TiGaSn₆BiS₁₄ [P2₁]
functional: ML-r²SCAN+rVV10
estimated least direct gap: 0.74 eV

Pt₂(SeO₄)₃ [P1̄]
functional: ML-r²SCAN+U+rVV10
estimated least direct gap: 1.67 eV

Rb₁₂Bi₄As₂Pd₃Se₁₆S₈ [P1]
functional: ML-HSE06
estimated least direct gap: 2.03 eV

Ac₂ScInO₆ [Imma]
functional: ML-r²SCAN
estimated least direct gap: 4.19 eV

SrLa₄O₇ [Pmn2₁]
functional: ML-GW (G₀W₀@r²SCAN)
estimated least direct gap: 5.45 eV

Ba₂Mg₂US₄O₁₁ [P1̄]
functional: ML-r²SCAN
estimated least direct gap: 1.38 eV

BaYCuTe2Se [Cmcm]
functional: ML-r²SCAN+rVV10
estimated least direct gap: 1.16 eV

RbCuTe [P2₁3]
functional: ML-optB86b-vdW
estimated least direct gap: 1.17 eV

BaBe₂N₂ [P3̄m1]
functional: ML-r²SCAN+rVV10
estimated least direct gap: 1.55 eV

YNb₃Mo₄O₁₆ [I4₁/a]
functional: ML-GW (G₀W₀@r²SCAN)
estimated least direct gap: 1.38 eV

C17Li14O [P-1]
functional: ML-r²SCAN+rVV10
estimated least direct gap: 2.16 eV

SrAg₂SiS₄ [I222]
functional: ML-r²SCAN+rVV10
estimated least direct gap: 1.36 eV